Machine-learning estimates, not calculations

{"compound": "cubic LuMg(110) covered by orthorhombic Co₂Si(100)", "method": "ML-r²SCAN+rVV10", "work of separation W_sep [J/m2]": 4.4}